Calculated results with some random noise added

## ZrHfO4 (Pc, no. 7), (Ta_Hf–C_O) defect complex, an ordered alloy
approximate HSE06 results
remark: the host may rearrange around C_O–Ta_Hf(+7); C_O–Ta_Hf(+7) may not be converged; the host may rearrange around C_O(+6); C_O(+6) may not be converged
pairing energy (energy cost of separating the pair) for (C_O–Ta_Hf)⁷⁺ formed from C_O⁶⁺ + Ta_Hf⁺: -0.45 eV